Approximate values: calculated results with some random noise added.

The approximate DFT-r2SCAN data give the segregation energy at the deepest site for the Ni host with Te solute at T = 800 K as -0.84 eV.
What does approximate DFT-r2SCAN give for the energy relative to the main interface site (in place of Ge, in the sixth atomic layer of Ge) of phosphorus replacing germanium or silicon at the interface of Si0.5Ge0.5 grown on (001)-oriented germanium (2D concentration of 1.55×10¹⁴ atoms per cm²) (remark: the alloy is an ordered stand-in)? about 0.20 eV.
The approximate DFT-r2SCAN functional places the unrelaxed work of separation for a FeZn electrode on amorphous Al2O3 (remark: a learned potential made the glass) at 0.95 J/m².
Within approximate r²SCAN with HSE06 band edges, the hole barrier for a crystalline TiW electrode on amorphous HfO2 (remark: a learned potential made the glass; doubtful) comes to about 4.59 eV.
The short answer is that the approximate DFT-HSE06 binding energy (positive if they attract) (between neutral defects) for substitutional phosphorus on the carbon site paired with substitutional germanium on the silicon site in 4H-carborundum is -0.2 eV.
At the approximate DFT-r2SCAN level, the upper bound on the migration barrier (in all three dimensions) for W migration by the interstitial mechanism in ZrO2 (P21/c, monoclinic, charge +6) (remark: r2SCAN's barrier changed by -0.81 eV from the smaller supercell to the larger, so it may not be converged in the cell's size; The r2SCAN search in 96 sites also met a path whose top is at only about 2.0 eV) is 2.90 eV.
